Task: estimate the ML-r2SCAN and HSE06 result for Y3MnAlS7 in P63.
Answer: largest clamped film e31f 0.5 C/m²

Q: What does ML-r2SCAN give for Sr3Ti6Al4O26 in P-62m, #189?
A: The largest clamped film e31f is 1.1 C/m².

Task: estimate the ML-r2SCAN result for CaRu(SO4)3 in R3c, #161.
Answer: largest clamped film e31f 0.29 C/m²

Task: estimate the ML-r2SCAN result for Ba3MgTiWO9 in P6_3mc, #186.
Answer: largest clamped film e31f 0.18 C/m²

Task: estimate the ML-r2SCAN+U and HSE06 result for Ga2AlAmO6 in R3.
Answer: largest clamped film e31f 1.3 C/m²

Q: What does ML-r2SCAN give for SrIn2GeO6 in R3, #146?
A: The largest clamped film e31f is 0.8 C/m².

Q: What does ML-r2SCAN give for Ga5As2PS3 in Pmm2, #25?
A: The largest clamped film e31f is 0.23 C/m².

Q: What does ML-r2SCAN+rVV10 and r2SCAN give for NiIn2Te3Se in P1, #1?
A: The largest clamped film e31f is 0.31 C/m².

Q: What does ML-r2SCAN give for CaTi(SeO4)3 in P3m1, #156?
A: The largest clamped film e31f is 0.23 C/m².

Task: estimate the ML-r2SCAN result for CdDy2TiO6 in R3, #146.
Answer: largest clamped film e31f 0.9 C/m²

Task: estimate the ML-r2SCAN result for GeBr in F-43m, #216.
Answer: largest clamped film e31f 0.29 C/m²

Q: What does ML-r2SCAN+rVV10 and PBEsol+U give for CoAl2Te4 in I-42m, #121?
A: The largest clamped film e31f is 0.06 C/m².

Q: What does ML-r2SCAN and HSE06 give for CoScCr4S8 in F-43m, #216?
A: The largest clamped film e31f is 0.17 C/m².

Task: estimate the ML-r2SCAN result for Bi7GaSb8O32 in C2, #5.
Answer: largest clamped film e31f 0.5 C/m²

Task: estimate the ML-r2SCAN result for Ta3Sb(PO4)6 in R3, #146.
Answer: largest clamped film e31f 0.7 C/m²

Q: What does ML-r2SCAN+U and HSE06 give for Cu3FeNbO7 in I4mm, #107?
A: The largest clamped film e31f is 0.5 C/m².

Q: What does ML-r2SCAN give for K5La4Si4O16Br in I-4?
A: The largest clamped film e31f is 0.16 C/m².

Task: estimate the ML-r2SCAN and HSE06 result for NaS3 in Imm2.
Answer: largest clamped film e31f 0.28 C/m²

Q: What does ML-r2SCAN give for NaSi2N3 in Cmc21?
A: The largest clamped film e31f is 0.6 C/m².

Task: estimate the ML-r2SCAN result for Ge3O3N2 in P4bm.
Answer: largest clamped film e31f 0.16 C/m²

Task: estimate the ML-r2SCAN result for CsSbB2O6 in Cc, #9.
Answer: largest clamped film e31f 0.29 C/m²

Task: estimate the ML-r2SCAN+U and HSE06 result for CrZrSbO6 in P4_2nm, #102.
Answer: largest clamped film e31f 0.28 C/m²

Q: What does ML-r2SCAN and PBEsol+U give for Cr4HfSe8 in F-43m, #216?
A: The largest clamped film e31f is 0.11 C/m².

Q: What does ML-r2SCAN give for Al5As2PS3 in Pmm2, #25?
A: The largest clamped film e31f is 0.20 C/m².